ML-r²SCAN+rVV10 gives monolayer GaSe on TiSe2 an unrelaxed work of adhesion of 0.25 J/m^2.